Machine-learning estimates, not calculations

ML-HSE06 run on hexagonal germanium dioxide, K(i)-Ba(Ge) complex (remark: shallow levels aren't counted) finished: transition level above valence band (0/-1) = 2.14 eV
ML-predicted HSE06 run on monoclinic HfO2 in P21/c, Mo on Hf's site next to a vacancy of Hf (remark: shallow levels aren't counted) finished: transition level above valence band (+2/+1) = 1.09 eV
ML-predicted r²SCAN run on BN in F-43m, Ca migration by the vacancy mechanism, zinc-blende, on B's site, paired with a vacancy of B, charge -4 finished: migration barrier = 3.43 eV
ML-estimated r²SCAN run on calcium fluoride in Fm-3m, interstitial Co (Co(i)) diffusion, fluorite-type, q=+3 finished: migration barrier = 2.62 eV
surrogate HSE06 run on zinc selenide in F-43m, Zn-vacancy-assisted migration of Zn-site Ag, zinc-blende, q=-2 finished: migration barrier = 1.37 eV
ML-HSE06 run on IGZO in P2/m, O(i)-La(Zn) complex, chemically ordered alloy finished: binding energy (positive if they attract) (La_Zn(+1) + O_i(0) → La_Zn–O_i(+1)) = 0.19 eV
surrogate HSE06 run on cuprite cuprous oxide, Be(i)-F(O) complex (remark: shallow levels aren't counted) finished: transition level above valence band (+1/0) = 1.47 eV
ML-predicted HSE06 run on magnesium oxide in Fm-3m, Ti(Mg)-Mn(Mg) complex finished: binding energy (positive if they attract) (Mn_Mg(+1) + Ti_Mg(+2) → Mn_Mg–Ti_Mg(+3)) = -0.64 eV
ML-predicted HSE06 run on zinc-blende SiGe in F-43m, B on Ge's site next to interstitial Ni, an ordered alloy finished: binding energy (positive if they attract) (B_Ge(-1) + Ni_i(+1) + h⁺ → B_Ge–Ni_i(+1)) = 0.51 eV
estimated HSE06 run on 2H-molybdenum disulfide in P63/mmc, Re(Mo)-Ag(Mo) complex finished: binding energy (positive if they attract) (Ag_Mo(-1) + Re_Mo(+1) → Ag_Mo–Re_Mo(0)) = 0.61 eV
ML-estimated HSE06 run on HfZrO4 in Pc, S on O's site next to W on Hf's site, an ordered alloy finished: binding energy (positive if they attract) (Fermi level at mid-gap) = 0.8 eV
ML-predicted HSE06 run on beta-silicon nitride in P63/m, H(i)-Mn(Si) complex finished: binding energy (positive if they attract) (Fermi level at the conduction band's bottom) = -0.68 eV
ML-HSE06 run on wurtzite aluminum nitride, Y(Al)-W(Al) complex finished: binding energy (positive if they attract) (W_Al(0) + Y_Al(0) → W_Al–Y_Al(0)) = 0.27 eV
ML-predicted HSE06 run on zinc-blende gallium arsenide, N(As)-Cl(As) complex finished: binding energy (positive if they attract) (Cl_As(+1) + N_As(0) → Cl_As–N_As(+1)) = 0.26 eV
ML-predicted HSE06 run on α-quartz silica, Hf(Si)-Ba(Si) complex finished: binding energy (positive if they attract) (between neutral defects) = 1.18 eV
estimated HSE06 run on alpha-alumina, Nb(Al)-N(O) complex finished: binding energy (positive if they attract) (between neutral defects) = 3.31 eV
surrogate HSE06 run on β-Ga2O3 in C2/m, Ca on Ga's site next to Cd on Ga's site finished: binding energy (positive if they attract) (Ca_Ga(0) + Cd_Ga(+1) → Ca_Ga–Cd_Ga(+1)) = 0.37 eV
ML-HSE06 run on tetragonal tin monoxide, Zn(Sn)-Sb(Sn) complex finished: binding energy (positive if they attract) (Fermi level at the conduction band's bottom) = 0.52 eV
ML-estimated HSE06 run on sinoite (disilicon dinitride oxide), S(N)-P(O) complex (remark: shallow levels aren't counted) finished: transition level above valence band (+2/+1) = 0.58 eV
surrogate HSE06 run on wurtzite ZnO in P63mc, Ga on Zn's site next to Ge on Zn's site finished: binding energy (positive if they attract) (Fermi level at the valence band's top) = -0.94 eV
ML-HSE06 run on 4H-SiC in P63mc, Au on C's site next to S on C's site finished: binding energy (positive if they attract) (Au_C(+1) + S_C(+2) → Au_C–S_C(+3)) = -0.43 eV
surrogate HSE06 run on bixbyite yttrium oxide, F(i)-P(Y) complex (remark: shallow levels aren't counted) finished: transition level above valence band (+1/-1) = 3.98 eV
estimated HSE06 run on diamond-cubic germanium in Fd-3m, Zn(Ge)-P(Ge) complex finished: binding energy (positive if they attract) (between neutral defects) = 1.65 eV
surrogate HSE06 run on zinc-blende GaP in F-43m, S on P's site next to a vacancy of Ga finished: binding energy (positive if they attract) (S_P(+1) + v_Ga(0) → S_P–v_Ga(+1)) = 0.59 eV